Rough figures, taken from calculations and perturbed at random

compound; symmetry; system; functional; remark; result
HfZrO4; Pc; one H atom in an interstitial position paired with a vacancy left by a missing Zr atom at nearest-neighbour distance, an ordered alloy; approximate HSE06; v_Zr can rearrange into a lower defect; binding energy (positive if they attract) (v_Zr(-2) + H_i(+1) → v_Zr–H_i(-1)) 1.96 eV
4H-SiC; P63mc; Sc on Si's site next to interstitial O; approximate HSE06; -; binding energy evaluated at the valence band's top 1.29 eV
ferroelectric orthorhombic HfO2; -; Ta on Hf's site; approximate HSE06; -; thermodynamic charge transition level (+1/0) from the valence band 4.48 eV
bixbyite In2O3; -; C on O's site next to Ge on In's site; approximate HSE06; "the host may rearrange around C_O–Ge_In(+5); C_O–Ge_In(+5) may not be converged"; position of the +5/+3 level above the VBM 1.47 eV
α-Al2O3; -; nearest-neighbour configuration of the O_i defect and interstitial O; approximate HSE06; -; binding energy for O_i(+1) + O_i(+1) → O_i–O_i(+2) -0.06 eV
ZnTe; F-43m; N substituting for Te and substitutional Al on the Zn site side by side; approximate HSE06; -; stabilization energy of the pair in Al_Zn(+1) + N_Te(-1) → Al_Zn–N_Te(0) 1.19 eV
wurtzite GaN; -; Cd-on-Ga substitution in the first coordination shell of C at a site normally held by N; approximate HSE06; -; binding energy (attraction positive) for C_N(+1) + Cd_Ga(+1) → C_N–Cd_Ga(+2) 3.08 eV
tetragonal SrTiO3; -; Mg atom occupying a Ti site paired with substitutional Sc on the Ti sublattice; approximate HSE06; "sensitive to the host's soft mode; the perfect host can distort, which the reference lacks; Mg_Ti–Sc_Ti(0) has rearranged away from the named sites; the host may rearrange around Mg_Ti–Sc_Ti(0); Mg_Ti–Sc_Ti(-1) has rearranged away from the named sites; the host may rearrange around Mg_Ti–Sc_Ti(-1)"; transition level above valence band (0/-1) 0.46 eV
β-Ga2O3; -; Li on Ga's site next to S on O's site; approximate HSE06; Li_Ga–S_O(+4) has rearranged away from the named sites; +4/+2 level below the conduction band minimum 1.85 eV
hexagonal La2O3; -; nearest-neighbor pair of a vacant O site and Hf at a La site; approximate HSE06; -; location of ε(-2/-3) above the valence band edge 5.21 eV
cubic BN; -; complex of one C atom in place of a host B atom and a vacancy on the N sublattice at nearest-neighbour separation; approximate HSE06; "C_B–v_N can rearrange into a lower defect; v_N can rearrange into a lower defect"; energy lowering upon pairing, C_B(+1) + v_N(0) → C_B–v_N(+1) 1.56 eV
2H-MoS2; P63/mmc; complex of a C_S substitution and substitutional O on the S sublattice; approximate HSE06; C_S–O_S(-1) has its parts in two layers; binding energy at E_F = the conduction band's bottom 0.32 eV
zinc-blende GaAs; F-43m; nearest-neighbor pair of an In atom occupying a Ga site and C in place of one As atom; approximate HSE06; -; complex binding energy, C_As(-1) + In_Ga(0) → C_As–In_Ga(-1) 0.18 eV
wurtzite AlN; P63mc; Zn_Al-V_N complex; approximate HSE06; -; thermodynamic charge transition level (+1/0) from the valence band 0.95 eV
zircon-type HfSiO4; -; 1NN complex of substitutional B on the Si site with a single P atom replacing Si; approximate HSE06; -; energy gain upon B_Si(+1) + P_Si(+1) → B_Si–P_Si(+2) -0.51 eV
2H-WSe2; P63/mmc; P on Se's site next to P on Se's site; approximate HSE06; "P_Se–P_Se(0) has its parts in two layers; P_Se–P_Se(-1) has its parts in two layers"; transition level for 0/-1 relative to the VBM 0.57 eV
rock-salt MgO; -; B-on-Mg substitution next to one Na atom in place of a host Mg atom; approximate HSE06; -; 0/-1 level, VBM-referenced 6.32 eV
crystalline InGaZnO4, with Ga and Zn ordered in rows; -; Si on Ga's site next to a vacancy of O; approximate HSE06; -; transition level above valence band (+3/+1) 2.2 eV
monoclinic ZrO2; -; complex of a vacant O site and a H_i interstitial; approximate HSE06; -; binding energy (positive if they attract) (v_O(+2) + H_i(+1) → v_O–H_i(+3)) -0.28 eV
alpha-SnO; -; 1NN complex of the V_Sn defect with substitutional Y on the Sn site; approximate HSE06; -; binding energy for all-neutral constituents 1.26 eV
germanium; -; N at a Ge site next to substitutional P on the Ge sublattice; approximate HSE06; -; energy released by the reaction N_Ge(-1) + P_Ge(+1) → N_Ge–P_Ge(0) 1.56 eV
cubic Y2O3; -; nearest-neighbor pair of the Y vacancy and a Ge atom occupying an Y site; approximate HSE06; the host may rearrange around Ge_Y–v_Y(+1); association energy for Ge_Y(+1) + v_Y(0) → Ge_Y–v_Y(+1) 1.29 eV
β-Si3N4; -; Ge occupying one Si site and Si substituting for N side by side; approximate HSE06; "some electrons of Ge_Si–Si_N(-3) may be the host's own; Ge_Si–Si_N can rearrange into a lower defect"; binding energy of the pair in charge state -3 0.98 eV
zinc-blende ZnS; -; mobile interstitial K, q = +1; approximate r2SCAN; The lowest form's or the saddle's largest moves, in the smaller cell and then in HSE06, add up to over 0.8 Å, so HSE06's value is less sure; migration barrier (in all three dimensions) 0.45 eV